Estimated by a model fitted to DFT

crystal & method & remark & result \\
\hline
Ce(111) deposited on LiCl(001) (rock salt structure) & ML-predicted r²SCAN+rVV10 & this method failed a lab check: a work of adhesion's change between two substrates & interface separation energy 0.5 J m-2 \\
MoO2(100) [P42/mnm] on top of PaIr3(100) [Pm-3m] & ML-predicted r²SCAN+rVV10 & - & work of separation per unit area 2.4 J m-2 \\
Pd(001) deposited on RuB2(110) (ruthenium diboride structure) & ML-predicted r²SCAN+rVV10 & this method has passed no lab check, and failed one on pairs that react & interface separation energy 4.3 J m-2 \\
P6/mmm TaB2(10-11) on R-3m RbLaSe2(0001) & ML-predicted r²SCAN+rVV10 & this method failed a lab check: work of separation & work of separation per unit area 0.3 J m-2 \\
Ag(110) [Fm-3m] on top of AlF3(01-12) [R-3c] & ML-predicted r²SCAN+rVV10 & this method failed a lab check: work of separation & work of separation per unit area 0.3 J m-2 \\
SrSb2O6(10-12) [P-31m] on top of Cu2ZnSnS4(100) [I-4] & ML-predicted r²SCAN+rVV10 & - & work of separation per unit area 1 J m-2 \\
K(110) deposited on BN(110) (zinc blende structure) & ML-predicted r²SCAN+rVV10 & this method failed its lab check & interface separation energy 0.9 J m-2 \\
HfGe2(001) [Cmcm] on top of NaMgF3(101) [Pnma] & ML-predicted r²SCAN+rVV10 & this method failed a lab check: work of separation & work of separation per unit area 0.9 J m-2 \\
NiGe(001) [Pnma] on top of KTbS2(0001) [R-3m] & ML-predicted r²SCAN+rVV10 & this method failed a lab check: work of separation & work of separation per unit area 0.3 J m-2 \\
RhSi(100) [P213] on top of PrPt2(110) [Fd-3m] & ML-predicted r²SCAN+rVV10 & - & work of separation per unit area 3.2 J m-2 \\
Fm-3m K2S(111) on F-43m CdTe(111)A & ML-predicted r²SCAN+rVV10 & - & work of separation per unit area 0.5 J m-2 \\
NdS2(010) [P21/c] on top of Pr2O2Se(01-11) [P-3m1] & ML-predicted r²SCAN+rVV10 & - & work of separation per unit area 0.9 J m-2 \\